ML-r2SCAN predicts that melt-quenched amorphous In0.5Ta0.26Hf0.24O1.88 (remark: a learned potential made the glass) has a static dielectric constant of 18.1.

ML-r2SCAN+rVV10 with HSE06 band edges gives a Ca (100) (Fm-3m)/ZnAl2Se4 (001) (I-4) Schottky contact, fit 2 (remark: this method failed a lab check) an electron barrier of 0.68 eV.

ML-PBEsol gives ScMnNb4Ta2 (111) (P4/mmm) a work function of 3.82 eV.

ML-HSE06 predicts that Co2Ge2CO9 (P3) has an electronic permittivity of 3.26.

ML-r2SCAN+rVV10 gives amorphous Ge6Se62Te32 (remark: a learned potential made the glass) a Young's modulus of 15.2 GPa.

ML-r2SCAN predicts that an YCu2 contact to Si (001), with Te segregation has an interface energy of -0.27 J/m².

ML-r2SCAN+rVV10 with HSE06 band edges predicts that Pt (001) in contact with YAlO3 (100) has an electron barrier of 4.04 eV.

ML-r2SCAN+rVV10 gives La3ZnSn2 (Cmcm) a shear modulus of 31.6 GPa.

ML-r2SCAN+rVV10 gives ordered Zn6In0.5Al1.5Sb4Te5 (001) (P2_12_12) an ionization energy of 4.85 eV.

ML-r2SCAN predicts that Y3GaO6 (Cmc2_1) (remark: without LO-TO splitting) has a highest zone-center phonon frequency of 673 cm-1.

ML-r2SCAN+D3 predicts that melt-quenched amorphous Al0.18Ge0.32Te0.29Se0.21 (remark: a learned potential made the glass) has an estimated gap without tail states of 1.39 eV.

ML-HSE06 + SOC predicts that the In0.4375Al0.1875Ga0.375P/Al0.9375Ga0.0625As0.3125P0.6875 heterojunction, coherently strained to (001)-oriented GaP (remark: this method failed a lab check) has a hole barrier from the first layer into the second of 0.33 eV.

ML-r2SCAN+rVV10 gives bilayer PaI2 (remark: this method failed a lab check) a work of separation of 0.240 J/m².

ML-r2SCAN predicts that NaSbN2 (Cm) has a formation energy of 0.04 eV/atom.

ML-r2SCAN gives Ti2Pd3Au4 (C2/m) a plasma frequency of 2.96 eV.

ML-r2SCAN+rVV10 gives melt-quenched amorphous In0.39Zn0.36Ga0.25O1.32 (remark: a learned potential made the glass) a Young's modulus of 103 GPa.

ML-r2SCAN predicts that CaRh6Sb3As (P-6m2) has a shear modulus of 60 GPa.

ML-r2SCAN+rVV10 gives the (11-20) surface of CdS (P63mc) a surface energy of 0.52 J/m2.

ML-HSE06 predicts that aluminum monotelluride (R3m) has an estimated band gap of 1.45 eV.

ML-r2SCAN, quasi-harmonic to first order predicts that SnSiO3 (P2/c) has a mean linear thermal expansion at 300 K by r2SCAN of 10.6 10⁻⁶/K.

ML-r2SCAN predicts that NbTi3C2 (R-3m) has a bulk modulus of 165 GPa.

ML-HSEsol gives Ga2PN (I-42d) an estimated band gap of 2.18 eV.

an ML model of the study of a defect (r2SCAN+rVV10, against HSE06's band edges) predicts that H at an interstitial site in Zn2RuCl6 (C2/m) (remark: further charges may be stable) has a defect's formation energy in mid-gap, under the growth that favours it of 1.94 eV.

ML-r2SCAN gives a neutral Rh monovacancy in Y4Zr4B7PRh8 (P-3) (under rhodium-rich conditions) a formation energy of 2.15 eV.